The following values are all machine-learning estimates of the named functional's results, rather than calculations or measurements. Some random noise has been added.

Applied to an overlayer of Sn(100) on ZnWO4(010) (wolframite structure) with 4.4 atoms/nm² of Cr at the buried interface (remark: this method failed a lab check: a work of adhesion's change between two substrates), ML-estimated r2SCAN+rVV10 gives the work of adhesion (energy per area to part the interface into relaxed surfaces, leaving the impurity where the energy is lower) as 1.0 J/m².
According to ML-estimated r2SCAN+rVV10, the work of separation after relaxation for Pd(111) deposited over N at a coverage of 0.55 ML on polar orthorhombic hafnia-type ZrO2(110) (remark: this method failed a lab check: a work of adhesion's change between two substrates) equals about 0.7 J/m2.
Result for Cu3Au(111) on CaF2(111) (fluorite structure) with Cl at a dose of 9.0e14 cm^-2 where the two meet (remark: this method failed a lab check: a work of adhesion's change between two substrates), ML-estimated r2SCAN+rVV10 level, interfacial work of separation: about 0.4 J/m².
Method: ML-estimated r2SCAN+rVV10; property: film-substrate work of separation (including relaxation, with the impurity remaining on the surface where it is more stable); structure: rock salt-type TiC(110) coated with Co(0001), with a sheet density of 7.6e14 O atoms per cm² at the boundary (remark: this method has passed no lab check, and failed one on pairs that react); value: 2.1 J/m2.
The ML-estimated r2SCAN result for the work of separation after relaxation of the W(110)/Ta-ended TaN(10-12) (tungsten carbide structure) junction incorporating 11.7 atoms/nm² of B (remark: not checked against measurements) is 4.6 J/m².
The relaxed work of adhesion that ML-estimated r2SCAN+rVV10 assigns to the In(101)/ZnO(10-10) (wurtzite structure) stack with an amount of O equivalent to 0.25 ML between the layers (remark: this method failed a lab check: a work of adhesion's change between two substrates) is 1.08 J/m2.
